Estimates, from a fitted model

ML-estimated highest phonon frequency ω_max [cm⁻¹]:
Ti3Nd2Rb2O10 | 840
LuLa2PO7 | 1000
P21/c C6I4Cl2 | 1400
Tl2Nb2Te2Cl2O17 | 1000
V2YEuO8 | 910
AgBa2IO6 | 690
K2NaIn0.96Ce0.04F6 (Fm-3m, #225) | 530
TaCaBa2O6 | 810
ZnI2O8 | 870
CrHoH3O3 | 2400
BeDy2KCl9 | 480
Na2RhC2 | 1800
P21/c Rb2NaMn(InN)6 | 590
V0.644Ti0.276Sb0.92O4 | 930
BiTi3 | 280
SrRu(PO4)2 | 1200
Na2PtCl6 | 350
Ca0.6Mg0.4O | 510
CdK4Sb2 (R-3m, #166) | 230
FeKHOF3 | 1500
Ta2Hg4Te9 | 220
Nb3La3Li2Ge6O25 | 950
SnMgAg2S4 | 370
Cu2LaS3 | 330
Zn2HfO4 | 710
Co0.5Ni0.5F2 | 540
ReLi2H9 | 2000
PtC4Cl2S4 | 1600
SnHoGe | 210
Er3Ga0.06Al0.94N | 410
InSb0.8P0.2 | 300
Cu2.92Hg0.08NPt0.175 | 640